crystal & theory & remark & result \\
\hline
R3̄c GaF₃(0001)/Pa3̄ RuTe₂(111) junction & ML-r²SCAN+rVV10 with HSE06 band edges & - & band offset VBM(GaF₃) − VBM(RuTe₂) -4.96 eV \\
R3̄m KDyS₂(101̄4)/Pn3̄m Cu₂O(110) junction & ML-r²SCAN+rVV10 with HSE06 band edges & 4f levels left out & band offset VBM(KDyS₂) − VBM(Cu₂O) -0.84 eV \\
P3̄m1 MgCl₂(0001)/Fd3̄m C(100) junction, lattice match 2 & ML-r²SCAN+rVV10 with HSE06 band edges & - & band offset VBM(MgCl₂) − VBM(C) -2.47 eV \\
Fd3̄m MgRh₂O₄(110)/P2₁/c TaON(111̄) junction & ML-r²SCAN+rVV10 with HSE06 band edges & - & band offset VBM(MgRh₂O₄) − VBM(TaON) 0.49 eV \\